Estimated by a model fitted to DFT

P6/mmm BaAg5(0001) on Pm-3m LaPd3(111)
functional: surrogate r²SCAN+rVV10
work of separation: 2.23 J/m²

hexagonal LaGa₂ (0001)/cubic CdS (111)B stack
functional: surrogate r²SCAN+rVV10
remark: this method failed a lab check: work of separation
work of separation: 2.55 J/m²